Estimated by a model fitted to DFT

tetragonal RuO₂(100) deposited on tetragonal CrO₂(110)
functional: ML-predicted r2SCAN+rVV10
ideal work of separation: 1.14 J/m²

orthorhombic YSi(001) deposited on hexagonal NbAu₂(112̄0)
functional: ML-predicted r2SCAN+rVV10
ideal work of separation: 2.86 J/m²